ML-r²SCAN predicts that Nd2Cd5 [Ibam] has a compression modulus of 57 GPa.
ML-r²SCAN gives Cs₃ZrNi₃PoIr [#174] a compression modulus of 23 GPa.
ML-r²SCAN gives MgZn₂Se₃ [#36] a compression modulus of 59 GPa.
ML-r²SCAN gives AlZrNbO6 [P321] a compression modulus of 217 GPa.
ML-r²SCAN predicts that Mn₃FeAl₄ [#123] has a compression modulus of 109 GPa.
ML-r²SCAN predicts that Ca2SnPoO6 [P-1] has a compression modulus of 140 GPa.
ML-r²SCAN gives SrB₂Nb₂WO₁₂ [#14] a compression modulus of 112 GPa.
ML-r²SCAN predicts that RhTiSe [#160] has a compression modulus of 90 GPa.
ML-r²SCAN predicts that FeNi₆PdPt₆ [#183] has a compression modulus of 225 GPa.
ML-r²SCAN predicts that CaNi6As [Pm-3m] has a compression modulus of 151 GPa.
ML-r²SCAN predicts that ordered Sr₀.₅Ca₀.₅HCl [#99] has a compression modulus of 44 GPa.
ML-r2SCAN+rVV10 gives ordered MgIn₀.₅Al₀.₅I₃ [#2] a compression modulus of 14 GPa.
ML-r²SCAN predicts that YPd₄Pb₃ [#166] has a compression modulus of 94 GPa.
ML-r2SCAN+U+rVV10 gives K₆Li₂MnPu₆O₂₄·12H₂O [#166] a compression modulus of 42 GPa.
ML-r²SCAN gives CeRuGe [#129] a compression modulus of 77 GPa.
ML-r2SCAN+rVV10 predicts that Sr₁₀SbIr₇ [#71] has a compression modulus of 55 GPa.
ML-r2SCAN+rVV10 predicts that KLa(NH2)4 [C2/c] has a compression modulus of 21 GPa.
ML-r²SCAN predicts that LaRu₂Si [#63] has a compression modulus of 137 GPa.
ML-r²SCAN gives 6H-A phase of Ba₃NiSb₂O₉ a compression modulus of 116 GPa.
ML-r²SCAN gives BaTa₆Ag₄ [#187] a compression modulus of 108 GPa.
ML-r²SCAN gives CeIr₄As₁₂ [#204] a compression modulus of 139 GPa.
ML-r²SCAN predicts that BaLaIn [#129] has a compression modulus of 24 GPa.
ML-r²SCAN predicts that Mg13Ni4VO18 [C2/m] has a compression modulus of 178 GPa.
ML-r²SCAN predicts that ordered Ba₀.₅Ca₁.₅CoBrN [#123] has a compression modulus of 60 GPa.